Estimates, from a fitted model

ML-estimated Debye temperature [K]:
Mn$_{4}$CsSbAs$_{2}$ is 215
ZrTiV is 233
Ca$_{3}$Sr$_{2}$As$_{2}$O$_{2}$ is 334
Sr0.0768Eu0.8832Fe4Sb11.94 is 283
Ce$_{0.5}$La$_{0.5}$CrGe$_{3}$ is 264
Zr4Rh2C is 270
Al$_{4}$MgH$_{20}$N is 471
Sr$_{2}$MnO$_{2.07}$Cl$_{1.93}$ is 313
InGaNi$_{2}$Ti$_{2}$ is 362
LuAs2Pt4 is 198
Ni$_{4}$Sb$_{2.9}$Sn$_{9.1}$ is 245
Au$_{0.65}$Pt$_{0.35}$O$_{2}$ is 273
Fe$_{2}$Er$_{6}$O (P$\bar{3}$m1) is 210
Zr$_{0.7}$Nb$_{0.3}$ is 182
V$_{2}$AlN is 666
Zn$_{16}$MgPr$_{2}$ is 349